Output of a DFT surrogate for real and hypothetical materials

We ran ML-r²SCAN on Sr2Tm2ZrVGa8Au6 (P-4m2) and found that its absorption cross section per unit volume of a small sphere in water from 700 to 1350 nm is 4.6 μm²/μm³.
When Ca3Ni3Pd2 intermetallic (R3c) is calculated with ML-r²SCAN, the absorption cross section per unit volume of a small sphere in water from 700 to 1350 nm is 5.5 μm²/μm³.
We ran ML-r²SCAN on Ba6PdFr intermetallic (R-3m) and found that its absorption cross section per unit volume of a small sphere in water from 700 to 1350 nm is 9 μm²/μm³.
When CoOsB4 (Pbam) is calculated with ML-r²SCAN, the absorption cross section per unit volume of a small sphere in water from 700 to 1350 nm is 5.2 μm²/μm³.
We ran ML-r²SCAN on SrZrInSn (F-43m) and found that its absorption cross section per unit volume of a small sphere in water from 700 to 1350 nm is 6.0 μm²/μm³.
We ran ML-r²SCAN on CaAl3Ni2Bi (P63mc) and found that its absorption cross section per unit volume of a small sphere in water from 700 to 1350 nm is 5.4 μm²/μm³.
We ran ML-r²SCAN on Fe6GaTe2 (iron gallium telluride) (Cmcm) and found that its absorption cross section per unit volume of a small sphere in water from 700 to 1350 nm is 5.2 μm²/μm³.
When PdAu3Sn2 intermetallic (C2/m) is calculated with ML-r²SCAN, the absorption cross section per unit volume of a small sphere in water from 700 to 1350 nm is 3.1 μm²/μm³.
When Y3Zr2Te2As4 (P-6m2) is calculated with ML-r2SCAN+rVV10, the absorption cross section per unit volume of a small sphere in water from 700 to 1350 nm is 4.6 μm²/μm³.
We ran ML-r²SCAN on Ti2Co4Zn3 intermetallic (C2/m) and found that its absorption cross section per unit volume of a small sphere in water from 700 to 1350 nm is 3.9 μm²/μm³.
We ran ML-r²SCAN on Sc15Al intermetallic (P-6m2) and found that its absorption cross section per unit volume of a small sphere in water from 700 to 1350 nm is 5.7 μm²/μm³.
We ran ML-r²SCAN on Sc12Fe2Ag2GeRh11 (R3m) and found that its absorption cross section per unit volume of a small sphere in water from 700 to 1350 nm is 5.4 μm²/μm³.
We ran ML-r²SCAN on SrLaPd4Ge4 (P4/mmm) and found that its absorption cross section per unit volume of a small sphere in water from 700 to 1350 nm is 7.1 μm²/μm³.
When Ca2Ag3GaSn4 (Pm) is calculated with ML-r²SCAN, the absorption cross section per unit volume of a small sphere in water from 700 to 1350 nm is 5.4 μm²/μm³.
When Sr2Al5Ga2Au9 (C2/c) is calculated with ML-r²SCAN, the absorption cross section per unit volume of a small sphere in water from 700 to 1350 nm is 3.7 μm²/μm³.
We ran ML-r²SCAN on Sr2Ru2Ga3 (C2/m) and found that its absorption cross section per unit volume of a small sphere in water from 700 to 1350 nm is 6.4 μm²/μm³.
When Sr2Gd3V3Co6Ge7 (I4/mmm) is calculated with ML-r²SCAN, the absorption cross section per unit volume of a small sphere in water from 700 to 1350 nm is 5.3 μm²/μm³.
When LuZrSeS (R3m) is calculated with ML-r²SCAN, the absorption cross section per unit volume of a small sphere in water from 700 to 1350 nm is 6.1 μm²/μm³.
When Hf3AlSn5 (P-3) is calculated with ML-r²SCAN, the absorption cross section per unit volume of a small sphere in water from 700 to 1350 nm is 3.9 μm²/μm³.
When Y3Sc2Sn3 intermetallic (P63/mcm) is calculated with ML-r²SCAN, the absorption cross section per unit volume of a small sphere in water from 700 to 1350 nm is 4.5 μm²/μm³.
When Ti3CrRh2Al3 intermetallic (P-62m) is calculated with ML-r²SCAN, the absorption cross section per unit volume of a small sphere in water from 700 to 1350 nm is 3.5 μm²/μm³.
We ran ML-r²SCAN on FeMgPt intermetallic (P4/nmm) and found that its absorption cross section per unit volume of a small sphere in water from 700 to 1350 nm is 4.8 μm²/μm³.
When SiPd3Rh2 (P-3m1) is calculated with ML-r²SCAN, the absorption cross section per unit volume of a small sphere in water from 700 to 1350 nm is 3.4 μm²/μm³.
We ran ML-r²SCAN on TaRhGa (P63/mmc) and found that its absorption cross section per unit volume of a small sphere in water from 700 to 1350 nm is 4.2 μm²/μm³.